Surrogate-model predictions

formula	symmetry	system	method	result
SiC	-	0 state of Cl(Si) diffusing via V(Si), 3C	estimated r2SCAN	rate-limiting migration barrier 4.56 eV
InGaZnO4	P2/m	migration of interstitial bismuth, ordered crystalline, charge +5	ML-predicted r2SCAN	energy barrier for diffusion (excluding formation) 2.04 eV
anatase TiO2	-	Y on the Ti site paired with a Ti vacancy carrying total charge -5	estimated r2SCAN	hopping barrier for long-range diffusion 2.41 eV
zinc-blende ZnS	-	Zr on interstitial sites carrying total charge +1	ML-HSE06	migration barrier 1.3 eV